Machine-learning estimates, not calculations

Q: What does ML-r2SCAN+rVV10 give for Fm-3m SrCl2(111) on Pnma SrCaSn(001)?
A: The work of separation is 0.5 J/m².

Q: What does ML-r2SCAN+rVV10 give for Pm-3m ScAl3(100) on I4/mmm Bi2O2Se(101) (remark: this method failed a lab check: work of separation)?
A: The work of separation is 1.3 J/m².

Task: estimate the ML-r2SCAN+rVV10 result for P42/mnm V8N(100) on Fd-3m C(110) (remark: this method failed a lab check: work of separation).
Answer: work of separation 6.4 J/m²

Q: What does ML-r2SCAN+rVV10 give for a body-centered cubic niobium(100)/rhombohedral arsenic(0001) stack?
A: The work of separation is 3.3 J/m².

Q: What does ML-r2SCAN+rVV10 give for Pa-3 PdAs2(111) on P63/mmc Li3P(0001) (remark: this method failed a lab check: work of separation)?
A: The work of separation is 1.6 J/m².

Q: What does ML-r2SCAN+rVV10 give for a rhombohedral indium monoselenide (0001)/trigonal SrMg2Bi2(0001) stack?
A: The work of separation is 0.3 J/m².

Q: What does ML-r2SCAN+rVV10 give for a hexagonal titanium(10-10)/hexagonal hafnium diboride (10-11) stack?
A: The work of separation is 4.9 J/m².

Q: What does ML-r2SCAN+rVV10 give for an orthorhombic antimony selenide (100)/orthorhombic LiC(101) stack?
A: The work of separation is 0.2 J/m².